Machine-learning estimates, not calculations

tetragonal Zr$_3$GeO$_8$(001) covered by cubic Ca$_3$SnO(100) | ML-estimated r2SCAN+rVV10 | W$_{sep}$: 1.59 J/m²
hexagonal zinc(10$\bar{1}$0) covered by orthorhombic V$_6$Si$_5$(110) | ML-estimated r2SCAN+rVV10 | W$_{sep}$: 2.75 J/m²
I4/mcm Zr2Ni(110) on R-3m PtTe(0001) | ML-estimated r2SCAN+rVV10 | W$_{sep}$: 2.4 J/m²
hexagonal Ti$_3$Se$_4$(10$\bar{1}$0) covered by face-centered cubic gold(111) | ML-estimated r2SCAN+rVV10 | W$_{sep}$: 1.5 J/m²
Rh(001) on N-ended TaN(10−12) (tungsten carbide structure) | ML-estimated r2SCAN+rVV10 (remark: this method has passed no lab check, and failed one on pairs that react) | W$_{sep}$: 3.04 J/m²
bct indium(001) covered by B2 thorium monotelluride (111) | ML-estimated r2SCAN+rVV10 | W$_{sep}$: 1.86 J/m²
cubic lithium iodide (110) covered by NaCl-type neodymium monosulfide (100) | ML-estimated r2SCAN+rVV10 (remark: this method failed a lab check: work of separation) | W$_{sep}$: 0.51 J/m²
cubic zinc selenide (100) covered by orthorhombic chrome carbide (001) | ML-estimated r2SCAN+rVV10 (remark: this method failed a lab check: work of separation) | W$_{sep}$: 2.27 J/m²
rhombohedral Ca$_2$AsI(0001) covered by rhombohedral molybdenum diboride (10$\bar{1}$4) | ML-estimated r2SCAN+rVV10 (remark: this method failed a lab check: work of separation) | W$_{sep}$: 0.46 J/m²
cubic magnesium sulfide (100) covered by orthorhombic Ir$_2$Si(010) | ML-estimated r2SCAN+rVV10 (remark: this method failed a lab check: work of separation) | W$_{sep}$: 0.99 J/m²
hexagonal molybdenum diselenide (0001) covered by hexagonal manganese bismuth (10$\bar{1}$0) | ML-estimated r2SCAN+rVV10 (remark: this method failed a lab check: work of separation) | W$_{sep}$: 0.29 J/m²
Sc-terminated scandium diboride (11$\bar{2}$1)/lithium(110) interface | ML-estimated r2SCAN+rVV10 (remark: this method has passed no lab check, and failed one on pairs that react) | W$_{sep}$: 1.51 J/m²